Calculated results with some random noise added

{"compound": "monoclinic HfO2", "space_group": "P21/c", "system": "S on O's site next to S on O's site", "method": "approximate HSE06", "remark": "a level of S_O–S_O may be missing", "reaction energy gain for S_O(+2) + S_O(+2) → S_O–S_O(+4) [eV]": 0.41}